Calculated results with some random noise added

According to approximate HSE06, an interstitial H atom immediately neighbouring the Be vacancy in α-BeO has a transition level below conduction band (+1/0) of 9.03 eV.